Surrogate-model predictions for real and hypothetical materials (not first-principles results):

Fr2Bi2PbO6 [Cmc21] by ML-r2SCAN => hole mass 4 m_e
C6H3N2SBr [P-1] by ML-r2SCAN+rVV10 => hole mass 5 m_e